Properties predicted by machine learning for possibly hypothetical materials.

At the ML-DFT (r2SCAN) level, the (101) surface of CsCaInS3 [Pnma] shows a surface energy γ of 0.37 J/m2.
At the ML-DFT (r2SCAN) level, a (10-11) slab of Ir3Ca2 [P-3m1, trigonal] shows a surface energy γ of 1.23 J/m2.